{"compound": "magnesium sulfate", "space_group": "No. 63", "system": "Fe at the Mg position", "method": "ML-DD-RSH-CAM", "remark": "further charges may be stable", "(0/-) thermodynamic transition level above the valence band edge [eV]": 8.08}
{"compound": "GaYO3", "space_group": "No. 62", "system": "N at the O position", "method": "ML-HSE06", "remark": "further charges may be stable", "(0/-) thermodynamic transition level above the valence band edge [eV]": 2.32}